Output of a DFT surrogate for real and hypothetical materials (not first-principles results).

| formula | space group | system | theory | remark | result |
|---|---|---|---|---|---|
| Ag2AcAlO4 | P-3m1 | Sn on Ac's site | ML-r2SCAN with HSE06 band edges | further charges may be stable | E(+/0) - E$_{VBM}$ 2.0 eV |
| Ag$_{3}$SSe | P$\bar{1}$ | - | ML-r²SCAN | - | estimated energy band gap 0.0 eV |
| Al$_{26}$GaP$_{27}$ | F$\bar{4}$3m | S-for-P substitution | an ML model of the study of a defect (r2SCAN, against HSE06's band edges) | further charges may be stable | formation energy of the defect with the Fermi level at mid-gap, under growth conditions that favour it -0.1 eV |
| CaCl$_{3}$NZn$_{2}$ | P4/mmm | - | ML-r2SCAN, without spin-orbit coupling, over all directions | - | electron band mass 0.4 mₑ |
| rhombohedral Ga$_{2}$O$_{3}$(0001) covered by rhombohedral CaCN$_{2}$(01$\bar{1}$2) | - | - | ML-r2SCAN+rVV10 with HSE06 band edges | - | valence band offset (film relative to the substrate) 1.7 eV |
| AtBr$_{3}$Sr$_{2}$ | R$\bar{3}$m | - | ML-r2SCAN+rVV10 | - | m$_{h}$* 1.4 mₑ |
| Ba$_{3}$Cs$_{2}$Cu$_{14}$Mo$_{2}$S$_{17}$ | P2$_{1}$/m | - | ML-r²SCAN | - | ΔH$_{f}$ -0.9 eV per atom |
| orthorhombic P(010) covered by cubic BaZrO$_{3}$(100) | - | - | ML-r2SCAN+rVV10 with HSE06 band edges | - | valence band offset (film relative to the substrate) -1.6 eV |
| SrRh2B2 | Fddd | - | ML-r²SCAN | - | ΔH$_{f}$ -0.6 eV per atom |
| Cu3Nb2N3S | Pc | - | ML-r²SCAN | - | ε$_{inf}$ 15 |
| Hf$_{13}$Ge$_{6}$Sb$_{22}$Se$_{59}$ glass (at.%) | - | - | ML-r2SCAN+rVV10 | a learned potential made the glass | formation energy -0.5 eV per atom |
| Nb$_{9}$Ni$_{3}$SiW(10$\bar{1}$1) surface | R$\bar{3}$m | - | ML-r²SCAN | - | electron work function 4.0 eV |